According to ML-r2SCAN+rVV10, Cu2InSnTe4 (I-42m) has a resistivity–mean free path product (ρλ) of 42.9 ×10⁻¹⁶ Ω m². At the ML-r2SCAN meta-GGA level, CrPdAl5 (P4/mmm) shows a 33 component of the elastic stiffness tensor in Voigt notation of 156 GPa. At the ML-r2SCAN meta-GGA level, AgTi5Se8 (F-43m) shows an ε_2 at 0.5 eV excluding the intraband (Drude) term of 22.8. At the ML-r2SCAN meta-GGA level, Lu2Te3S12 (No. 15) (at a temperature of 300 K) shows a lattice thermal conductivity κ_L for 100 nm grains of 0.64 W/m-K. At the ML-r2SCAN meta-GGA level, YScNi2Ge6 (P4/m) shows a 66 component of the elastic stiffness tensor in Voigt notation of 55.0 GPa. According to ML-r2SCAN meta-GGA, RbBa5I4 (No. 87) has a cohesive energy (E_coh) of 2.97 eV atom⁻¹. At the ML-r2SCAN meta-GGA level, FeZr2WN5 (No. 36) shows a cell volume per atom of 11.3 Å³/atom. According to ML-DFT (PBEsol), HfTi2C2 (R-3m) has a cell volume per atom of 12.9 Å³/atom. At the ML-r2SCAN shifted to the HSE06 gap level, Ni3ZnGe5O14 (No. 150) shows a refractive index at 589 nm of 1.90. According to ML-r2SCANh, Ba8In7Al8SbO32 (No. 12) has a total magnetic moment per atom of 0.000 μ_B/atom. At the ML-r2SCAN+rVV10 level, Y3AgSiTe7 (No. 173) shows a band-gap shift per unit pressure of -60 meV/GPa. At the ML-r2SCAN meta-GGA level, BaCrNbO6 (No. 5) shows a lower limit of lattice thermal conductivity of 1.00 W/m-K. At the ML-r2SCAN+rVV10 level, TlGeBrF2 (No. 11) shows a predicted band gap including spin-orbit coupling of 3.24 eV. According to ML-r2SCAN+U and HSE06, CaScCF (P21/m) has a high-frequency polarizability α_∞ of 9.4 Å³ per formula unit. At the ML-r2SCAN + SOC level, KGdTe2 (R-3m) shows a hole-band spin splitting of 0.00 meV. At the ML-r2SCAN meta-GGA level, Li5Ti3S8 (No. 166) shows an absorption cross section per unit volume of a small sphere in water from 700 to 1350 nm of 2.86 μm²/μm³.